Surrogate-model predictions

| formula | theory | separation work [J/m2] |
|---|---|---|
| Pd2B (101) on TiTe2 (0001) | estimated r2SCAN+rVV10 | 0.9 |
| CsF (100) on InN (11-20) | estimated r2SCAN+rVV10 | 0.8 |
| P-3m1 HfS2(0001) on P63/mmc Li3As(0001) | estimated r2SCAN+rVV10 | 0.5 |
| Zr (0001) on Ti2O3 (0001) | estimated r2SCAN+rVV10 | 2.5 |